tetragonal BaHfRu2 [P4/mmm] | ML-hybrid DFT (HSE06) | predicted electronic band gap: 0.00 eV
orthorhombic TlSc3S6 [Fdd2] | ML-HSE06 with spin-orbit coupling | predicted electronic band gap: 1.63 eV
Ti3Nb9Ru3S22 [R3m] | ML-hybrid DFT (HSE06) | predicted electronic band gap: 0.00 eV
orthorhombic SnInI4 [P2221] | ML-hybrid DFT (HSE06) | predicted electronic band gap: 2.15 eV